# A fitted model's guesses for real and hypothetical materials

a-Si0.81B0.14Ca0.05O1.88
functional: ML-r²SCAN+rVV10
remark: a learned potential made the glass
Young's modulus E: 58 GPa

crystalline Ni3ZrN4 gate on a-HfSiO4, with 7 O/nm² at the interface
functional: ML-r2SCAN meta-GGA
remark: a learned potential made the glass; this method failed a lab check
effective work function: 5.31 eV

monolayer SnSe on PdBi2
functional: ML-r²SCAN+rVV10 with HSE06 band edges
remark: this method failed a lab check
n-SBH: 0.60 eV

Co(0001)/single-layer ZrS2
functional: ML-r²SCAN+rVV10 with HSE06 band edges
remark: this method failed a lab check
n-SBH: 0.41 eV

HfMo2Mn9 (No. 8), Hf–Mo exchange defect, charge: 0
functional: ML-r2SCAN meta-GGA
antisite pair formation energy (nearby sites): -0.12 eV

Ca3NiPt2Au3 (Imm2)
functional: ML-PBEsol + SOC
bulk resistivity at room temperature: 19.1 uOhm cm

Ca12MgSc3Al32 (No. 147), V_Al migration, path: the easiest
functional: ML-r²SCAN on a learned potential's paths
Em: 0.83 eV

PtC10N2H10Br2 (No. 2)
functional: ML-r²SCAN+rVV10
ΔEf: -0.07 eV atom⁻¹

CsPrTeBr2 (No. 63)
functional: ML-r²SCAN+rVV10
mh*: 0.76 mₑ

Cs3GeAsSe5 (No. 186)
functional: ML-r²SCAN+rVV10
electron effective mass m*: 0.81 mₑ

Ti3Al(20-21) deposited on monoclinic HfO2(11-1)
functional: ML-r²SCAN+rVV10 with HSE06 band edges
remark: this method failed a lab check
n-SBH: 1.23 eV

Sr3GeO(010)/Si(100) heterojunction
functional: ML-r²SCAN+rVV10 with HSE06 band edges
VBO (film relative to the substrate): 0.55 eV